ML-r²SCAN on a learned potential's paths gives O vacancy hopping in orthorhombic BaO₄Y₂ (space group Pnma) (ion charge: -2, path: the easiest) a migration barrier Em of 0.63 eV.